crystal	functional	remark	work of separation W_sep [J/m²]
YGe3 (010) grown on ZnSe (110)	ML-r²SCAN+rVV10	this method failed a lab check	1.38
P63/mmc InGaO3(10-10) on I41/amd BaCu2O2(001), fit 2	ML-r²SCAN+rVV10	this method failed a lab check	1.38
IrF3 (10-11) grown on Ru (0001)	ML-r²SCAN+rVV10	this method failed a lab check	2.59
Sc2Se3 (001) grown on cubic CdS (110)	ML-r²SCAN+rVV10	this method failed a lab check	0.86
Ta2Si (101) grown on Si2CN4 (100)	ML-r²SCAN+rVV10	this method failed a lab check	2.14
β-Co (110) grown on cubic CdSe (100)	ML-r²SCAN+rVV10	this method failed a lab check	2.02
Hf3AlN (001) grown on SnO2 (100), coincidence cell 2	ML-r²SCAN+rVV10	this method failed a lab check	4.44
Pnma Cr3C(010) on P6/mmm YGa2(0001)	ML-r²SCAN+rVV10	this method failed a lab check	4.32
AgIn5Se8 (001) grown on LiCoO2 (10-14)	ML-r²SCAN+rVV10	this method failed a lab check	0.57
Lu (0001) grown on Ba3Nb2O8 (0001)	ML-r²SCAN+rVV10	this method failed a lab check	1.18
P63/mmc TaS2(0001) on Cmcm YGe(001)	ML-r²SCAN+rVV10	this method failed a lab check	1.68
SrCaGe (100) grown on Sr2NBr (0001)	ML-r²SCAN+rVV10	this method failed a lab check	0.42
P6422 TaSi2(10-10) on R-3m RbTmS2(10-14), fit 2	ML-r²SCAN+rVV10	this method failed a lab check	1.19
KBr (100) grown on LaOF (100), coincidence cell 3	ML-r²SCAN+rVV10	this method failed a lab check	0.53
NdZn (110) grown on CaPtO3 (110)	ML-r²SCAN+rVV10	this method failed a lab check	4.64
Nb3Al2C (100) grown on Ca3WO6 (010)	ML-r²SCAN+rVV10	this method failed a lab check	2.14
Cmcm Pd3S(001) on P63/mmc BN(0001)	ML-r²SCAN+rVV10	this method failed a lab check	0.62
Pb (111) grown on NdAlO3 (10-11)	ML-r²SCAN+rVV10	this method failed a lab check	0.54
Nb4AlC3 (0001) grown on ZrN (100)	ML-r²SCAN+rVV10	this method failed a lab check	2.68
TiSb2 (112) grown on Ni (111)	ML-r²SCAN+rVV10	this method failed a lab check	2.74
R3m MoS2(0001) on F-43m GaP(111)B	ML-r²SCAN+rVV10	this method failed a lab check	0.40
Sr3SiO5 (110) grown on KCl (100)	ML-r²SCAN+rVV10	this method failed a lab check	0.51
Bi2OS2 (001) grown on LiC (011), coincidence cell 4	ML-r²SCAN+rVV10	this method failed a lab check	0.37
LaOF (001) grown on RbTbS2 (10-11)	ML-r²SCAN+rVV10	this method failed a lab check	0.75
SnSe (010) (Cmcm) grown on RbAlF4 (100), coincidence cell 4	ML-r²SCAN+rVV10	this method failed a lab check	0.27
Rb2PtC2 (11-20) grown on Mg4Ta2O9 (0001)	ML-r²SCAN+rVV10	this method failed a lab check	1.07
Si (110) grown on GeSb2Te4 (0001)	ML-r²SCAN+rVV10	this method failed a lab check	0.78
NdTe (100) grown on Nb3Te (110), coincidence cell 2	ML-r²SCAN+rVV10	this method failed a lab check	2.15
rhombohedral Ga2O3 (0001) grown on Ti2AlC (0001)	ML-r²SCAN+rVV10	this method failed a lab check	3.42
P4/nmm BaHfN2(001) on Fm-3m Cu(100)	ML-r²SCAN+rVV10	this method failed a lab check	1.14
LaSe (100) grown on TiAlN2 (001) [rock salt (100)]	ML-r²SCAN+rVV10	this method failed a lab check	1.13
BaCu2O2 (001) grown on NaBr (100), coincidence cell 2	ML-r²SCAN+rVV10	this method failed a lab check	0.68